{"formula": "Mg13Sn8Bi3", "sg": "Imm2", "xc": "ML-r²SCAN", "modulus of rigidity [GPa]": 17.4}
{"formula": "La7Zr5Ga7Pd7Pt", "sg": "P2/m", "xc": "ML-r²SCAN", "modulus of rigidity [GPa]": 31.4}
{"formula": "La2Ir2Ga", "sg": "Immm", "xc": "ML-r²SCAN", "modulus of rigidity [GPa]": 24.5}
{"formula": "Tl2GeIBr3", "sg": "I4mm", "xc": "ML-r2SCAN+rVV10", "modulus of rigidity [GPa]": 8.5}